Estimates, from a fitted model

# ML-estimated polycrystalline bulk modulus [gigapascals]; ML-estimated Debye temperature Θ_D [K]; ML-estimated thermal conductivity [W/mK]; ML-estimated formation enthalpy [eV/atom]; ML-estimated coefficient of thermal expansion [10⁻⁶/K]
Tb0.48Ca0.52MnO3, 173, 537, 2.66, -2.80, 10.9
Ti0.7Hf0.3O2, 175, 560, 3.27, -3.42, 6.9
Ca3Mn5Nb6O25, 140, 490, 1.82, -2.78, 9.0
Sr6Pt5O16, 133, 338, 3.53, -1.86, 10.9
Y2VSbS2O11, 62, 369, 1.72, -2.40, 11.1
Ca2O, 41.1, 337, 78, -2.14, 22.6
Ba0.03Ca0.97S, 63, 424, 10.4, -2.48, 13.6
Ir2N [P-31m], 334, 319, 34.8, 0.28, 5.5
Fe0.95Co0.05, 159, 457, 62, 0.01, 11.5
Ho2MgCu2, 61, 188, 14.7, -0.27, 15.8
CrGe3, 106, 407, 8.5, -0.03, 16.1
Li2MgSe2O12H8, 33.1, 399, 1.39, -1.38, 23.3
Yb4CdOs, 55, 161, 1.02, -0.27, 16.0
MnOsP, 200, 374, 9.9, -0.39, 9.2
CeGeO4, 171, 438, 8.0, -2.84, 5.9
MnPtSe3, 49.0, 216, 2.28, -0.51, 13.4
Ba2.76Sr0.24VMoO8.5, 58, 305, 1.39, -2.88, 11.1
Sc2TlCr, 80, 277, 10.1, -0.29, 12.9
K(RuSb3)4, 94, 255, 2.36, -0.25, 12.0
Ta0.07W0.93B, 362, 552, 37.6, -0.40, 5.9
Rb2Ce(AsO4)2, 43.6, 291, 2.14, -2.29, 14.8
CaAs2 [Fd-3m], 46.8, 284, 1.98, -0.77, 15.4
NaSb2Yb, 37.0, 181, 7.5, -0.79, 22.0
Tb3Ru3Al, 111, 244, 10.0, -0.49, 9.9
Sc2Ir2O7, 222, 448, 6.7, -2.26, 5.9
Co2Ge4O, 134, 352, 14.1, -0.46, 12.7
Sn8Ti11 [Pnma], 113, 334, 2.28, -0.48, 11.7
Nb0.3Mo0.7, 239, 399, 101, -0.07, 5.7
Ba(BH4)2, 21.7, 297, 3.10, -0.38, 24.9
Sr2Cr7O11, 149, 526, 3.60, -2.43, 10.4
Ag3Te2Pt, 66, 146, 0.341, -0.17, 16.7
Y2O2Se, 114, 415, 8.2, -3.57, 10.1